Estimated by a model fitted to DFT

Compound, Symmetry, Case, Functional, Remark, Result
"In0.5Ga0.5As, with In and Ga in alternate (001) planes (the real alloy is mostly random)", -, +6 state of interstitial W atoms, ML-estimated r2SCAN, -, hopping barrier for long-range diffusion 1.93 eV
2H-WS2, P63/mmc, nearest-neighbor pair of a Mn atom at an interstitial site and a Li atom occupying a W site, estimated HSE06, -, binding energy at E_F = the valence band's top 2.09 eV
wurtzite AlN, P63mc, Se atom occupying a N site paired with the N vacancy, estimated HSE06, shallow levels aren't counted, transition level above valence band (+3/+2) 0.44 eV
α-quartz SiO2, -, B_Si-Hf_Si pair, ML-predicted HSE06, shallow levels aren't counted, 0/-1 level relative to the VBM 2.1 eV
α-Ge, -, Li_i defect with Sb at a site normally held by Ge as its nearest neighbour, ML-estimated HSE06, shallow levels aren't counted, thermodynamic charge transition level (+2/0) from the valence band 0.64 eV
beta-Si3N4, -, As substituting for N and As substituting for N on neighbouring sites, ML-HSE06, shallow levels aren't counted, transition level above valence band (-1/-2) 5.38 eV
Si2N2O, Cmc21, Ba on Si's site next to W on Si's site, ML-HSE06, -, reaction energy gain for Ba_Si(-2) + W_Si(0) → Ba_Si–W_Si(-2) 0.39 eV
AlAs, -, "vacancy-assisted C on As sites (with V_As), q = +2, zinc-blende", ML-estimated r2SCAN, -, migration barrier 2.36 eV
"Hf0.5Zr0.5O2 in hafnia's polar orthorhombic form, with Hf and Zr in alternate (001) planes", -, Be on Zr's site next to Ca on Zr's site, estimated HSE06, -, charge-neutral pair binding energy 1.7 eV
4H-SiC, -, Cl on C's site next to Sn on Si's site, ML-HSE06, shallow levels aren't counted, position of the +1/0 level above the VBM 2.57 eV
diamond, -, B on C's site next to Si on C's site, surrogate HSE06, -, stabilization energy of the pair in B_C(-1) + Si_C(0) + h⁺ → B_C–Si_C(0) 0.29 eV
monoclinic HfO2, P21/c, N-on-O substitution immediately neighbouring the Li-on-Hf substitution, estimated HSE06, -, binding energy (positive if they attract) (Li_Hf(-3) + N_O(+2) → Li_Hf–N_O(-1)) 2.55 eV
hexagonal GaN, -, Na_Ga-H_i pair, estimated HSE06, shallow levels aren't counted, 0/-1 thermodynamic level (from VBM) 0.65 eV
α-Al2O3, -, complex of P at an Al site and substitutional Ti on the Al sublattice, ML-predicted HSE06, shallow levels aren't counted, thermodynamic +2/+1 level above the valence band 4.53 eV
diamond cubic Si, -, first-neighbour pair formed by Cr at an interstitial site and the N interstitial, surrogate HSE06, shallow levels aren't counted, transition level above valence band (+1/0) 0.42 eV
anatase TiO2, I41/amd, S at a site normally held by O and one Lu atom in place of a host Ti atom side by side, estimated HSE06, shallow levels aren't counted, energy of the +7/+5 transition above the valence band top 1.28 eV